Estimated by a model fitted to DFT

surrogate HSE06 predicts that the F_O-S_O pair in α-quartz SiO2 has a complex binding energy, F_O(+1) + S_O(+1) → F_O–S_O(+2) of -0.47 eV.